ML estimates for real and hypothetical materials (not simulated directly)

We ran ML-r2SCAN+rVV10 with HSE06 band edges on Ga(010) on YF3(111) (β-YF3 structure) and found that its electron barrier is 4.06 eV.